A fitted model's guesses (not first-principles results):

Calculations on K₃BS₃ (P2₁/c) with ML-r²SCAN+rVV10 yield a mean electron mass of 3.5 m_e.
Calculations on Ba3SrAs8Se24 (P4) with ML-r2SCAN meta-GGA yield a mean electron mass of 0.94 m_e.
With ML-r²SCAN+rVV10, we obtain for ordered Cs₀.₅KNa₁.₅P (R-3m) a mean electron mass of 0.192 m_e.
Calculations on RaCdNpO₆ (C2) with ML-r²SCAN+U yield a mean electron mass of 34 m_e.
With ML-r²SCAN+rVV10, we obtain for SbAsO2Br6 (P21/c) a mean electron mass of 1.07 m_e.
With ML-r²SCAN+rVV10, we obtain for Fr4CdP2 (R-3m) a mean electron mass of 0.236 m_e.
Calculations on MoSi15F64 (P-43m) with ML-r2SCAN meta-GGA yield a mean electron mass of 27.3 m_e.
Calculations on ordered PbTe₀.₂S₀.₈ (I4/m) with ML-r2SCAN meta-GGA yield a mean electron mass of 0.182 m_e.
Calculations on Li2Te2O5 (P21) with ML-r2SCAN meta-GGA yield a mean electron mass of 1.84 m_e.
With ML-r2SCAN meta-GGA, we obtain for CuGa₂O₄ (copper(II) gallate) (I4₁/amd) a mean electron mass of 4.4 m_e.
With ML-r²SCAN+rVV10, we obtain for ordered In₁.₅Ga₁.₅AsS₃ (I4mm) a mean electron mass of 0.231 m_e.
Calculations on Tl₂TiF₆ (Fm-3m) with ML-r²SCAN+rVV10 yield a mean electron mass of 16.5 m_e.